Estimates, from a fitted model

# ML-estimated maximum zone-centre phonon frequency [cm-1]; ML-estimated melting temperature T_m [K]; ML-estimated atomic volume [Å³]
Li4Sc2Se5 = 360 1417 20.0
Ga6NiCe = 270 1167 17.91
Cr2BaK2H4O10 = 2000 814 13.68
AlMn2Hf = 340 1737 15.41
SnCdNa2Te4 = 210 942 31.3
In2Zr3Si2Se13 = 460 1252 25.7
AgEu2PO6 = 880 1576 12.70
CsLaW2O8 = 930 1522 15.29
W0.15Se0.85O3 = 1100 505 14.41
Co2ZnHfO6 = 710 1753 9.88
CaIr0.52Pt0.48O3 = 680 1728 11.36
GdCr3Al4O12 = 800 2225 9.42
HTeCN = 4100 460 18.75
KN (I41/acd) = 1400 698 22.0
SnMgAg2Se4 = 290 1119 26.7
VRb3O8 = 900 822 16.29
Mn0.92Fe0.08B2 = 900 2023 7.88
MgCaTe2 = 240 1605 29.5
Ru2Gd5Se12 = 240 1555 23.1
BiCsO2 = 580 1023 23.7
EuPSe2O8 = 1100 1007 13.59
AuEuC2 = 1300 1407 18.22
Co0.11Cu0.89Fe2O4 = 680 1522 10.50
Tb2CoAs4O10 = 830 1200 14.39
Eu2Mg3Cl10 = 320 923 25.1
NdAl3Rh4S12 = 440 1398 17.65
Pd3O2 = 540 1379 12.48
CdSe0.88Te0.12 = 190 1438 28.5
MoNdVO7 = 1000 1410 14.35
NaCsPdC2 = 1900 1071 24.4
CaP = 420 1697 24.3
Co1.5408Ca0.3852P0.0443O3 = 780 1539 11.01